Surrogate-model predictions

Within estimated r²SCAN+rVV10, cubic RuAl (110) deposited on cubic ScNi2 (111) is found to have a work of separation of 4.24 J/m².
Within estimated r²SCAN+rVV10, cubic TaIr3 (100) deposited on cubic ScAl3 (100) is found to have a work of separation of 6.59 J/m².
cubic TiW (110) [bcc (110)] deposited on orthorhombic FeAl6 (100) was studied in estimated r²SCAN+rVV10, where its work of separation equals 3.78 J/m².
Within estimated r²SCAN+rVV10, P4/mbm Ta3B2(110) on C2/m TaAs2(10-1) is found to have a work of separation of 3.99 J/m².
Cmcm ZrSi2(001) on Pm-3m Fe4N(100) was studied in estimated r²SCAN+rVV10, where its work of separation equals 3.92 J/m².
cubic BaF2 (111) deposited on orthorhombic CdP2 (100) was studied in estimated r²SCAN+rVV10, where its work of separation equals 0.38 J/m².
hexagonal ZrB2 (10-11) deposited on orthorhombic V6Si5 (010) was studied in estimated r²SCAN+rVV10, where its work of separation equals 3.92 J/m².
orthorhombic Ti6Ge5 (010) deposited on orthorhombic InI (001) was studied in estimated r²SCAN+rVV10 (remark: this method failed a lab check: work of separation), where its work of separation equals 1.09 J/m².
Within estimated r²SCAN+rVV10, orthorhombic Ca3Ti2O7 (100) deposited on tetragonal Ba4Sb2O (001) is found to have a work of separation of 0.68 J/m².
Within estimated r²SCAN+rVV10, Mg (0001) in contact with ReB2 (10−10) (remark: this method has passed no lab check, and failed one on pairs that react) is found to have a work of separation of 3.05 J/m².
Fd-3m Ti2C(110) on P-6m2 TaN(10-10) was studied in estimated r²SCAN+rVV10, where its work of separation equals 3.17 J/m².
cubic ScNi2 (100) deposited on tetragonal TiAlN2 (001) [rock salt (100)] was studied in estimated r²SCAN+rVV10, where its work of separation equals 2.89 J/m².
tetragonal ZnGa2Se4 (100) deposited on cubic ZnS (110) was studied in estimated r²SCAN+rVV10, where its work of separation equals 0.19 J/m².
rhombohedral PtCoO2 (01-12) deposited on trigonal Co2AlSi2 (0001) was studied in estimated r²SCAN+rVV10, where its work of separation equals 2.34 J/m².
Within estimated r²SCAN+rVV10, monoclinic Sr2B2O5 (101) deposited on orthorhombic OsAs2 (010) is found to have a work of separation of 0.42 J/m².
cubic TbMg (110) deposited on cubic ScSb (100) was studied in estimated r²SCAN+rVV10, where its work of separation equals 1.5 J/m².
Within estimated r²SCAN+rVV10, cubic PbS (111) deposited on hexagonal ZnS (0001)A is found to have a work of separation of 0.38 J/m².
Within estimated r²SCAN+rVV10, tetragonal Mo2N (101) deposited on cubic TaC (100) is found to have a work of separation of 3.67 J/m².
Within estimated r²SCAN+rVV10, Fddd TiSi2(001) on R-3m Bi2Te2S(0001) (remark: this method failed a lab check: work of separation) is found to have a work of separation of 0.7 J/m².
Within estimated r²SCAN+rVV10, cubic Co2FeGa (100) deposited on monoclinic Gd3BiO3 (100) (remark: this method failed a lab check: work of separation) is found to have a work of separation of 2.27 J/m².
Within estimated r²SCAN+rVV10, Pm-3m Ti3AlN(110) on R-3m LaCuO2(01-12) (remark: this method failed a lab check: work of separation) is found to have a work of separation of 2.53 J/m².
Within estimated r²SCAN+rVV10, hexagonal LiPd (0001) deposited on hexagonal Ni3N (11-21) is found to have a work of separation of 3.42 J/m².
Within estimated r²SCAN+rVV10, hexagonal WN (0001) deposited on cubic CsF (110) (remark: this method failed a lab check: work of separation) is found to have a work of separation of 0.81 J/m².
Within estimated r²SCAN+rVV10, tetragonal CdSnP2 (100) deposited on cubic PbS (100) is found to have a work of separation of 0.4 J/m².